Estimates, from a fitted model

compound | ML-estimated volume per atom [Å³/atom]
LaMnSO8 13.73
LaMgMo$_4$O$_7$ 12.12
FePH$_5$CS$_8$ 17.36
LuNbH$_2$SO$_7$ 11.82
Hf$_{0.9}$P$_{0.1}$Ge$_2$Rh 16.28
AgYbF4 (P-6) 13.20
NiH11AuC4IN2 11.51
Mg$_3$Cd$_2$H$_{10}$Se$_2$S$_2$ 15.11